Read every value below as a machine-learned estimate of what the stated method would give, not as a calculation or measurement. Some random noise has been added.

For TiO2 (I41/amd) with an interstitial S atom sitting right next to interstitial Cr, the binding energy (cost of moving the two defects far apart, all species neutral) expected from estimated HSE06 is 2.4 eV.
Within estimated HSE06, the pair binding energy (neutral charge states, negative if unbound) for interstitial Al next to the Ti interstitial in ZnSe comes to about 1.4 eV.
We report the estimated r2SCAN segregation energy (negative when the best interface site is more stable than a site inside the semiconductor) for C substituting for Si where amorphous Al0.6Hf0.4O1.7 meets SiGe(001) (remark: an idealized interface; a learned potential made the glass) as -0.9 eV.
We report the estimated HSE06 neutral-pair binding energy (positive when the pair is more stable than its separate neutral parts) for CaF2 containing the Ga-on-Ca substitution and the Cr_i defect as nearest neighbours as about 1.8 eV.
The relaxed work of separation (impurity left on the energetically preferred surface) that estimated r2SCAN+rVV10 assigns to the Ru(0001)-on-litharge-type PbO(001) interface carrying S impurities at 1.1e15 cm⁻² (remark: this method failed a lab check: a work of adhesion's change between two substrates) is 0.18 J/m2.
As for the Al/Si(110) interface with an interstitial Ru atom (remark: an idealized interface), the segregation energy (dopant energy at the best interface site minus that inside the semiconductor) with estimated r2SCAN comes out at about -3.37 eV.
The estimated HSE06 data give the stepwise interstitial binding energy for the defect in germanium made by adding the O_i defect to the vacancy-dopant cluster AlV (remark: all defects neutral) as 2.2 eV.
Using estimated HSE06, we find that the defect-pair binding energy for Sb at a site normally held by O as a nearest neighbour of Sb on the O sublattice in Al2O3 (C2/m) (remark: all defects neutral) is about 0.6 eV.
For the nearest-neighbour pair of the Si_O substitutional defect and a single Co interstitial in quartz-type GeO2, estimated HSE06 gives the neutral binding energy (referenced to the two isolated neutral defects, positive if pairing is favoured) as about 4.29 eV.
For a single F interstitial at the buried interface of Tm-covered SiGe(001) (remark: an idealized interface), we find the estimated r2SCAN bulk-to-interface transfer energy (dopant energy at the best interface site minus that in the semiconductor) to be -2.9 eV.
In the case of a single S atom replacing Si at the plane of contact between Sn (white tin) and Si(111) (remark: an idealized interface), the interface segregation energy (referenced to the dopant inside the semiconductor, negative if the best interface site attracts it) from estimated r2SCAN is -2.2 eV.
Estimated interface segregation energy for a single Te atom replacing Si at the buried interface of TaC (rock salt)-covered Si(001) (remark: an idealized interface) (estimated r2SCAN): -1.8 eV.
Method: estimated r2SCAN; property: relaxed separation energy per unit area; structure: CuAl2-type Ni2B(101) covered first with 3/4 ML of B and then with Sn(100) (remark: not checked against measurements); value: 1.3 J/m2.
